Estimates from a network trained on simulations for possibly hypothetical materials (not first-principles results).

When selenium monoxide (space group C2, No. 5) is calculated with ML-GW (G0W0@r2SCAN), the estimated least direct gap is 3.5 eV.
When KDySe2 (space group R-3m, No. 166) is calculated with ML-HSE06 hybrid DFT (remark: 4f levels left out), the estimated least direct gap is 3.6 eV.
When K2BrClF8 (space group Immm, No. 71) is calculated with ML-HSE06 hybrid DFT, the estimated least direct gap is 5.1 eV.
We ran ML-r2SCAN+rVV10 on Cs3AlHOF6 (space group R-3) and found that its estimated least direct gap is 5.2 eV.
We ran ML-r2SCAN meta-GGA on barylite-1O (BaBe2Si2O7) and found that its estimated least direct gap is 6.8 eV.
We ran ML-r2SCAN meta-GGA on K3NaPt2O6 (space group C2/m, No. 12) and found that its estimated least direct gap is 2.1 eV.
We ran ML-r2SCAN meta-GGA on AgGa(SO4)2 (space group C2/m) and found that its estimated least direct gap is 3.7 eV.
When ZnHf(BO3)2 (space group R-3, No. 148) is calculated with ML-HSE06 hybrid DFT, the estimated least direct gap is 6.7 eV.